Compound & Space group & Method & Result \\
\hline
Ru2Sr3O9(0001) surface & R-3m, #166 & ML-r²SCAN & WF 4.66 eV \\
As0.15Sb0.1Te0.75 glass & - & an ML model of a learned potential & mass density 5.82 g/cm³ \\